Estimates for ideal, clean interfaces

cubic BAs(110) with a cubic Co(110) overlayer
functional: surrogate r2SCAN+rVV10
remark: this method failed a lab check: work of separation
separation work: 3.26 J/m2

Pb(111) on ZrO2(111) (baddeleyite structure)
functional: surrogate r2SCAN+rVV10
remark: this method failed a lab check: a work of adhesion's change between two substrates
ideal work of separation (W_sep): 0.43 J/m2

hexagonal TaS2(0001) with a hexagonal Hf(10-11) overlayer
functional: surrogate r2SCAN+rVV10
separation work: 3.8 J/m2

monoclinic Sc2Si2O7(010) with a cubic TaC(100) overlayer
functional: surrogate r2SCAN+rVV10
remark: this method failed a lab check: work of separation
separation work: 1.45 J/m2

cubic TaN(100) with a tetragonal Ta2Ni(211) overlayer
functional: surrogate r2SCAN+rVV10
separation work: 3.58 J/m2

Fm-3m ScB12(111) on P-3m1 BaMg2P2(0001)
functional: surrogate r2SCAN+rVV10
remark: this method failed a lab check: work of separation
separation work: 1.63 J/m2

hexagonal K3Bi(10-11) with a hexagonal TiB2(10-12) overlayer
functional: surrogate r2SCAN+rVV10
remark: this method failed a lab check: work of separation
separation work: 1.41 J/m2

Fm-3m Ag(100) on P-3m1 Ge2Sb2Te5(0001)
functional: surrogate r2SCAN+rVV10
remark: this method failed a lab check: work of separation
separation work: 0.9 J/m2

hexagonal ZrB2(0001) with a monoclinic NbAs2(001) overlayer
functional: surrogate r2SCAN+rVV10
separation work: 3.89 J/m2

P63/mmc Hf(10-11) on Fd-3m Pd13Te3(100)
functional: surrogate r2SCAN+rVV10
separation work: 4.44 J/m2

tetragonal TiAl(101) with a tetragonal Pd4Se(110) overlayer
functional: surrogate r2SCAN+rVV10
separation work: 4.6 J/m2

tetragonal Zr3Si(110) with a hexagonal YSi2(10-11) overlayer
functional: surrogate r2SCAN+rVV10
separation work: 3.24 J/m2